Task: estimate the ML-HSE06 with spin–orbit coupling result for the In0.4375Ga0.5625As0.625P0.375/GaAsSb (Sb content 62.5%) heterojunction on Hg0.4375Cd0.5625S(001) (remark: this method failed a lab check).
Answer: electron barrier from the first layer into the second 0.32 eV